ML estimates for materials that may not exist (not first-principles results):

At the ML-r²SCAN+rVV10 level, C8H19FAlN [#2] shows a CBM effective mass of 1.4 mₑ. According to ML-r²SCAN+rVV10, BeZn2Te3 [Imm2] has a shear modulus μ of 30 GPa. According to ML-r²SCAN+U and HSE06, Ca2NiTeO6 [P21/c] has a static relative permittivity of 13. At the ML-r²SCAN+rVV10 level, double-layer AgGaP2Se6 (remark: this method failed a lab check) shows a separation energy per unit area of 0.27 J/m^2. According to ML-r²SCAN+U and HSE06, V(LiF4)2 [R-3] has an electronic part of the relative permittivity (εel) of 2.5. At the ML-r2SCAN meta-GGA level, the (0001) surface of AuCoS2 [#166] shows a surface energy of 1.0 J/m^2. According to ML-r²SCANh, Ti7SnBa8O24 [#107] (remark: without LO-TO splitting) has a highest Γ-point phonon frequency of 790 cm-1. At the ML-r²SCAN+U level, YSr2SbO6 [#87] shows an estimated band-gap energy of 4.7 eV. At the ML-r²SCAN with hybrid band edges level, a Si channel with an a-La0.5Ti0.5O1.07N0.46 dielectric (remark: a learned potential made the glass; this method failed a lab check) shows a conduction band offset (barrier for electrons) of 0.9 eV. According to ML-r²SCAN+rVV10, body-centered cubic W(111) with a WN(0001) overlayer (remark: this method failed a lab check) has a work of separation per unit area of 6.1 J/m^2. According to ML-r²SCAN+rVV10, MgTe2O5(001) with a K3Sb(0001) overlayer (remark: this method failed a lab check) has a work of separation per unit area of 0.9 J/m^2. At the ML-r²SCAN+rVV10 with HSE06 band edges level, P4/nmm ThOSe(001) on Pnma TlAgTe(100), fit 2 shows a barrier height for holes going from ThOSe to TlAgTe of -1.3 eV.